Estimates, from a fitted model

Table. ML-estimated Debye temperature [kelvin].
Mn₁₀V₁₅Ga₆Ge₇ = 466
Pd₂CuIrO₆ = 328
Zn₃Au₂F₁₂ = 256
LuCo2B2C = 423
Zr₂Ni₀.₇₆Fe₀.₂₄ = 225
Fe₁.₉Co₀.₁O₃ = 572
Lu₁₂Fe₁.₆Sn₃.₄ = 216
Li₂La₂Te₆As₆O₃₁ = 324
AgZn₀.₀₃Cu₀.₉₇VO₄ = 338
Nd₂Cd₅Si = 231
Pb₇Mg₂Ni₅O₂₀ = 351
YInPd₂ = 238
NdCu2Se2 = 246
Br₀.₉I₀.₁ = 117
Ni₀.₀₅Fe₀.₉₅Se₀.₉₆₃ = 213
Hg3BeTe4 = 157
Ga₁₂Ti = 260
Y₄VRu₅ = 277
GdIr = 206
La₂Pb = 168
TaGa₂ = 328
Nb0.96Ti0.04 (Im-3m) = 272
ErScSi = 347
Ba₁.₉₂Sr₀.₀₈N = 120
Sr₉TiNi₃Pt₃O₂₀ = 384
Mn₀.₀₈Mg₀.₉₂F₂ = 603
HIO2 = 202
Sb₃Pd = 210
LaAg₂ = 171
La₀.₉₈Ce₀.₀₂ = 142
CeSnC₂ = 290
Li₀.₅Ni₀.₅ = 395